Neural-network predictions for materials that may not exist (not first-principles results).

Gd4RhTe2S in P2/m; ML-r2SCAN+rVV10; plasma frequency: 2.48 eV
monoclinic K₇CNi₂ in No. 12; ML-r2SCAN, from the Fermi surface; mean plasma frequency: 2.60 eV
monoclinic ZrP₁₀Ru₇ in No. 15; ML-r2SCAN+rVV10; plasma frequency: 1.91 eV
monoclinic Y₇ScIn₄Ga₉ in No. 12; ML-r2SCAN; plasma frequency: 2.61 eV